Surrogate-model predictions

Mg(0001) on Ca-ended CaTiO3(010) (orthorhombic perovskite structure) by surrogate r2SCAN+rVV10 (remark: this method failed a lab check: a work of adhesion's change between two substrates) => work of separation 0.74 J/m²
Mo(110) grown on ZrPtGe(001) by surrogate r2SCAN+rVV10 => work of separation 4.12 J/m²
HoS(100) grown on TiH₂(101) by surrogate r2SCAN+rVV10 => work of separation 1.25 J/m²
Sm(0001) grown on ZrSi(010) by surrogate r2SCAN+rVV10 => work of separation 2.64 J/m²
Fm-3m Cu(110) on I4/mmm Y2BiO2(103) by surrogate r2SCAN+rVV10 => work of separation 1.59 J/m²
HfIr₃(111) grown on Cu₂HgGeS₄(103) by surrogate r2SCAN+rVV10 (remark: this method failed a lab check: work of separation) => work of separation 2.4 J/m²
Pm-3m PrHg(100) on P6/mmm NbB2(0001) by surrogate r2SCAN+rVV10 => work of separation 3.82 J/m²
HoTl(110) grown on CuGaS₂(103) by surrogate r2SCAN+rVV10 (remark: this method failed a lab check: work of separation) => work of separation 2.02 J/m²
I-42d AgAlS2(101) on P3121 Se(10-10) by surrogate r2SCAN+rVV10 => work of separation 0.42 J/m²
ZrH₂(112) grown on PtTe₂(0001) by surrogate r2SCAN+rVV10 => work of separation 1.34 J/m²
YPtSb(110) grown on BaO(100) by surrogate r2SCAN+rVV10 => work of separation 1 J/m²
NbRu(111) grown on PbTe(110) by surrogate r2SCAN+rVV10 (remark: this method failed a lab check: work of separation) => work of separation 2.22 J/m²